Rough figures, taken from calculations and perturbed at random

When the Ge–vacancy pair moving on the Al sublattice in θ-Al₂O₃ (doubly negative) is calculated with approximate HSE06 hybrid DFT, the ΔEm ([0 1 0] direction) is 3.51 eV. When a Sr atom occupying a Hf lattice site next to a Mg atom occupying a Hf lattice site (Sr(Hf)–Mg(Hf)) in m-HfO₂ is calculated with approximate HSE06 hybrid DFT (remark: the host may rearrange around Mg_Hf–Sr_Hf(-2)), the pair binding energy ((Mg(Hf)–Sr(Hf))′′ formed from Mg(Hf)× + Sr(Hf)′′, energy released on pairing) is 1.56 eV. When an O vacancy next to a Ge atom occupying a Ga lattice site (V(O)–Ge(Ga)) in monoclinic Ga₂O₃ is calculated with approximate HSE06 hybrid DFT (remark: Ge_Ga–v_O(+3) has rearranged away from the named sites), the pair binding energy (EF = Ev + Eg/2, energy released on pairing) is -0.39 eV. We ran approximate HSE06 hybrid DFT on the H interstitial next to an In atom occupying a Ga lattice site (Hᵢ–In(Ga)) in GaAs and found that its pair binding energy ((In(Ga)–Hᵢ)′ formed from In(Ga)× + Hᵢ′, energy released on pairing) is 0.09 eV.